tetragonal ordered SrZr0.75Ti0.25O3 [P4/mmm, No. 123] | ML-DD-r2SCANH with spin-orbit coupling | predicted band gap 4.68 eV
orthorhombic zinc germanium phosphide (ZnGeP2) [Pmma, No. 51], (103) surface | ML-r2SCAN | work function 5.02 eV
rhombohedral IrNbPd2Sn2 [R3m, No. 160] | ML-r2SCAN+rVV10 | shear modulus 49 GPa
orthorhombic Ba2In2O5(100) with a tetragonal Nb4N5(100) overlayer | ML-r2SCAN+rVV10 (remark: this method failed a lab check) | work of separation 2.73 J/m²
P-3m1 CaMg2Bi2(0001) on F-43m ZnSe(110) | ML-r2SCAN+rVV10 with HSE06 band edges | valence offset (film less substrate) 1.85 eV
CsRbZrO3 [C2/c] | ML-PBE0 | formation energy -2.49 eV per atom
orthorhombic VNi5 [Cmmm, No. 65] | ML-r2SCAN | predicted band gap 0.00 eV
In0.4375Ga0.5625Sb/In0.1875Al0.75Ga0.0625As0.25Sb0.75 heterojunction, coherently strained to (001)-oriented InAs | ML-HSE06 + spin-orbit coupling (remark: this method failed a lab check) | hole barrier from the first layer into the second 0.60 eV
tetragonal SrHg2In2 [I4/mmm, No. 139] | ML-r2SCAN | phonon-limited resistivity at 300 K 19.9 μΩ cm
tetragonal CsNaTe (001) surface [P4/nmm, No. 129] | ML-r2SCAN+rVV10 | ionization energy 3.00 eV
orthorhombic Pt6Ag5W [Immm, No. 71] | ML-r2SCAN | shear modulus 59 GPa
Pt3Sn(111)/ZrO2(100) (polar orthorhombic hafnia structure) interface | ML-r2SCAN+rVV10 (remark: this method failed a lab check) | work of separation 1.03 J/m²
glassy In0.58Zn0.23Ga0.19O1.385 | ML-r2SCAN+rVV10 (remark: a learned potential made the glass) | formation energy -1.77 eV/atom
LaAl0.75Lu0.25O3/NaTaO3 on SrTiO3(001) | an ML model of a dielectric-dependent hybrid + spin-orbit coupling (remark: this method failed a lab check) | hole barrier from the first layer into the second 0.46 eV
monoclinic lanthanum pentaphosphide (LaP5) [P21/m, No. 11], (001) surface | ML-RPBE | adsorption energy of H by RPBE 0.60 eV
monoclinic strontium tellurate (SrTeO4) [P21/c, No. 14], (112) surface, from the bulk band edges | ML-r2SCAN | ionization energy 7.24 eV
KNaCeCl6 [P-31c] | ML-HSE06 | predicted band gap 3.30 eV
orthorhombic YMoB4 (041) surface [Pbam, No. 55] | an ML model of the study of adsorption in HSE06+D4 (starting from r2SCAN's structures) | adsorption energy of NH3 by HSE06+D4 -1.63 eV
Co(0001)/SiO2(100) (rutile structure) interface | ML-r2SCAN+rVV10 with HSE06 band edges | electron barrier 3.01 eV
amorphous Sb49La38Y13 oxide | ML-HSE06 (remark: a learned potential made the glass) | predicted gap with tail states 4.28 eV
trigonal Ba2Ag2Te3 [P31, No. 144] | ML-r2SCAN | formation energy -1.23 eV per atom
monoclinic Ca3YAlSiO8 [P21/m, No. 11] | ML-HSE06 | predicted band gap 5.86 eV
amorphous Ca42Al41P17 oxide | ML-r2SCAN with HSE06's shift (remark: a learned potential made the glass; this method failed a lab check) | predicted Tauc gap 5.93 eV
glassy Al0.54Ti0.28Hf0.18O1.73 | ML-r2SCAN+rVV10 (remark: a learned potential made the glass) | formation energy -3.35 eV/atom